Machine-learning estimates, not calculations

* TaN (112̄0) (P6̄2m) on MgB₄ (101): surrogate r2SCAN+rVV10 (remark: this method failed a lab check: work of separation) separation work 2.3 J m-2
* trigonal GeO₂ (101̄0) on SiS₂ (100): surrogate r2SCAN+rVV10 separation work 0.8 J m-2